WCaBa<sub>2</sub>O<sub>6</sub> in C2/m, #12 was studied in ML-r²SCAN+U, where its estimated rate of change of the minimum vertical gap with the natural logarithm of volume equals -1.95 eV.